Estimates, from a fitted model

For each compound: ML-estimated elastic constant C11 [GPa]; ML-estimated Debye temperature [K]
SrTi<sub>5</sub> is 101 298
Cu<sub>0.95</sub>Au<sub>0.05</sub> is 177 328
Sn<sub>2</sub>Sb<sub>2</sub>P<sub>5</sub> is 99 249
Mn<sub>3</sub>PbPdF<sub>10</sub> is 107 307
MoNbV<sub>0.85</sub>W<sub>0.15</sub> is 333 342
Fe<sub>0.19</sub>Ni<sub>0.81</sub> is 246 453
TaAlV is 281 375
AuI3 (R-3) is 18.9 104
Fe<sub>0.1</sub>Pd<sub>0.9</sub> (Fm-3m, no. 225) is 230 287
Ti1.08Al0.92 is 204 519
Zr<sub>1.7</sub>Cr<sub>1.3</sub> is 152 290
AlS<sub>2</sub> is 95 391
GeAu is 117 182
Sr<sub>3</sub>Hf<sub>2</sub>O<sub>7</sub> is 287 469
PbFeO<sub>2</sub> is 111 242
Zr0.1Sc0.9 is 98 331
Ag2HoB2 is 204 327
YP2H2B is 133 394
Bi<sub>0.75</sub>Te<sub>0.25</sub> is 71 140
Sm0.25Cr0.75N is 374 600
Ni3.04Al0.88Ta0.0768V0.0032 is 234 462
Cr<sub>0.16</sub>V<sub>0.84</sub> (Im-3m, no. 229) is 255 410
Ca<sub>2</sub>CoGe<sub>7</sub> is 128 321
Co<sub>5</sub>Si<sub>3</sub> is 323 522